CdS(110) (F-43m)/PbSb2O6(11-20) (P-31m) interface by ML-r²SCAN+rVV10 (remark: this method failed a lab check) -> W_sep 0.9 J/m²